## In₄Mg₂PrAs₃ (P2/m, #10), (101) facet
ML-r2SCAN+rVV10 results
surface energy: 0.63 J/m2

## TlAg3Cu4Al8Se16 (I-4), (210) surface
ML-r²SCAN results
surface energy: 0.41 J/m2

## GaMn₄KSe₂ (P4/mmm, #123), (001) facet
ML-r²SCAN results
surface energy: 0.27 J/m2

## PdRu (Pmma, #51), (100) facet
ML-r²SCAN results
surface energy: 1.98 J/m2

## TiCdLi₂O₄ (P4₁22, #91), (110) facet
ML-r²SCAN results
surface energy: 0.78 J/m2

## ordered Cd₀.₂₅Hg₀.₇₅Se (P2₁, #4), (001) facet
ML-r2SCAN+rVV10 results
surface energy: 0.25 J/m2

## Ba2ZnSb2 (Ibam), (110) surface
ML-r²SCAN results
surface energy: 0.45 J/m2

## In2WN4 (Pnma), (100) surface
ML-r²SCAN results
surface energy: 1.09 J/m2

## CaCs₂F₄ (Pbam, #55), (101) facet
ML-r2SCAN+rVV10 results
surface energy: 0.40 J/m2

## BaTi18N18 (P4/mmm), (103) surface
ML-r²SCAN results
surface energy: 1.34 J/m2

## WCrN₂ (R3̄m, #166), (112̄0) facet
ML-r²SCAN results
surface energy: 2.53 J/m2

## Mn₃CaN₃ (P2₁/m, #11), (100) facet
ML-r²SCAN results
surface energy: 1.19 J/m2